InRh3Hf2 (space group P-3m1, trigonal) | ML-DFT-r2SCAN | resistivity scaling figure of merit ρλ for the best axis 13.4 ×10⁻¹⁶ Ω m²
W8Ba4P7 (space group P2_1/m, monoclinic) | ML-DFT-r2SCAN | resistivity scaling figure of merit ρλ for the best axis 32.5 ×10⁻¹⁶ Ω m²
CuHo4Ge2 (space group Cccm, orthorhombic) | ML-DFT-r2SCAN | resistivity scaling figure of merit ρλ for the best axis 24.4 ×10⁻¹⁶ Ω m²
IrNi3O5 (space group Pm, monoclinic) | ML-r2SCAN+U | resistivity scaling figure of merit ρλ for the best axis 35.1 ×10⁻¹⁶ Ω m²